Estimates, from a fitted model

# ML-estimated index n
Tm3NbO7 is 2.07
Pb0.33Cd0.541Sr0.129Br0.06F1.94 is 1.66
SrSnSi2O7 [C2, No. 5] is 1.68
Cs3Cd0.5Zn0.5Br5 is 1.68
Ca2MgP2 is 2.78
K3Cd5Cl13 is 1.69
NiI1.94Cl0.06 is 2.50
Li1.84Ag0.16H2SO5 is 1.48